Neural-network predictions for known or invented materials.

We ran ML-r2SCAN on Sc4Si [#2] and found that its daylight transmittance of a 10 nm film is 29 %.
When RbTiVO5 [#15] is calculated with ML-r2SCAN, the r2SCAN band gap before spin-orbit correction is 2.6 eV.
When Sr3Pd4Sn4 [Immm] is calculated with ML-r2SCAN, the interband part of Im ε(ω) at a photon energy of 3 eV is 6.0.
When CoRuZnGa [#24] is calculated with ML-r2SCAN, the rms band velocity at the Fermi level is 3.9 ×10⁵ m/s.
We ran ML-r2SCAN on MgRhIn [#107] and found that its CIELAB lightness L* is 72.
When ordered Ba0.5Sr0.5Te0.5Se2.5 [#18] is calculated with ML-r2SCAN+rVV10 shifted to the HSE06 gap, the long-wavelength birefringence is 1.0.
When AgAlTe2 [#33] is calculated with ML-r2SCAN, the largest gap in the vibrational density of states (VDOS) is 106 cm⁻¹.
When Hf5Zr2TaMn3OsPb [#1] is calculated with ML-r2SCAN, the interband part of Im ε(ω) at a photon energy of 5 eV is 11.
We ran ML-r2SCAN on Y2TiWN4 [P2/m] and found that its interband part of Im ε(ω) at a photon energy of 5 eV is 5.1.
We ran ML-r2SCAN, against HSE06's band edges on interstitial Mg in LuTaO4 [#13] and found that its depth ΔE of the deepest defect level from the closer of E_c and E_v is 1.0 eV.
We ran ML-r2SCAN with spin–orbit coupling on NaN4O2F2 [#2] and found that its spin-splitting energy ΔE (CB) is 0 meV.
When PdSn2 [#225] is calculated with ML-r2SCAN, the interband part of Im ε(ω) at a photon energy of 3 eV is 11.
When Ca6Mg5Ge [Cmmm] is calculated with ML-r2SCAN, the predicted E_g^SOC is 0.0 eV.
When La2CuBi4 [P-4m2] is calculated with ML-r2SCAN+rVV10, the CIELAB lightness L* is 71.
When CdIn4P4S [#160] is calculated with ML-r2SCAN+rVV10, the predicted smallest valence-to-conduction band separation at the same k-point is 1.0 eV.
When KPuO4 [#15] is calculated with ML-r2SCAN+U, the net spin moment is 0.01 Bohr magnetons per atom.
When GeSi5 [#164] is calculated with ML-r2SCAN, the effective mass of electrons in the (001) plane is 0.26 m_0.
When RuFCl2 [#162] is calculated with ML-r2SCAN+rVV10, the formation energy with SOC is -1.2 eV atom⁻¹.
We ran ML-r2SCAN on Ba3Ge4 [#136] and found that its largest gap in the vibrational density of states (VDOS) is 26 cm⁻¹.
We ran ML-r2SCAN+U on NiMnGeO6 [#163] and found that its stiffness coefficient c12 is 149 GPa.
We ran ML-r2SCAN+rVV10 on KMgAs [#129] (at 300 kelvin) and found that its off-diagonal contribution to lattice thermal conductivity in percent is 2.
When Nb on Sn's site in BaSnSi3O9 [P-6c2] is calculated with ML-r2SCAN with HSE06 band edges (remark: further charges may be stable), the (0/1-) charge transition level below the CBM is 0.6 eV.
When Cmce LaOS(201) on Pnma YF3(010) is calculated with ML-r2SCAN+rVV10, the interface dipole (ID) is -0.2 eV.
We ran ML-r2SCAN on KNaGe2O3 [#115] and found that its cohesion energy calculated with SO coupling is 4.1 eV atom⁻¹.